Rough figures, taken from calculations and perturbed at random

Q: What does approximate HSE06 give for Mg on B's site next to a vacancy of B in cubic BN (remark: Mg_B–v_B can rearrange into a lower defect)?
A: The charge transition level (-1/-2) below the conduction band minimum is 2.93 eV.

Q: What does approximate HSE06 give for B on the Mg site in rock-salt MgO?
A: The energy of the 0/-1 transition below the conduction band bottom is -0.14 eV.

Task: estimate the approximate HSE06 result for H at an interstitial site with B at a site normally held by Si as its nearest neighbour in SiGe, ordered as zinc blende (the real alloy is random) (remark: B_Si–H_i(0) can rearrange into a lower defect; B_Si–H_i(-2) can rearrange into a lower defect; at or just beyond a band edge in HSE06).
Answer: 0/-2 transition level relative to the CBM (downward) -0.22 eV

Task: estimate the approximate HSE06 result for a nearest-neighbor pair of a W atom occupying an In site and a C atom occupying an O site in bixbyite In2O3 (Ia-3) (remark: a level of C_O–W_In may be missing).
Answer: transition level below conduction band (+3/+1) 0.94 eV

Task: estimate the approximate HSE06 result for a Si atom occupying a La site paired with a vacancy on the O site in hexagonal La2O3 (P-3m1).
Answer: transition level below conduction band (+2/+1) 1.17 eV

Q: What does approximate HSE06 give for a nearest-neighbor pair of Y at an Al site and a Ti atom occupying an Al site in α-Al2O3?
A: The +2/+1 transition level relative to the CBM (downward) is 7.95 eV.

Task: estimate the approximate HSE06 result for substitutional P on the Si site next to the Hf vacancy in zircon-type HfSiO4 (remark: P_Si–v_Hf can rearrange into a lower defect).
Answer: -1/-3 level below the conduction band minimum 5.13 eV

Q: What does approximate HSE give for Ga on Si's site next to vanadium (V, which isn't a vacancy) on Si's site in 4H-SiC (P63mc)?
A: The (-1/-2) charge transition level below the CBM is 0.21 eV.

Q: What does approximate HSE06 give for Mn substituting for Ga in wurtzite GaN?
A: The energy of the 0/-1 transition below the conduction band bottom is 2.07 eV.

Q: What does approximate HSE06 give for a Ca_Al substitution next to lithium substituting for aluminum in wurtzite AlN (remark: the host may rearrange around Ca_Al–Li_Al(+1))?
A: The CBM-referenced depth of ε(+1/0) is 5.11 eV.

Task: estimate the approximate HSE06 result for the O vacancy directly beside Sr on the Zr sublattice in monoclinic ZrO2 (P21/c) (remark: the host may rearrange around Sr_Zr–v_O(+2)).
Answer: depth of the +2/0 level below the CBM 4.3 eV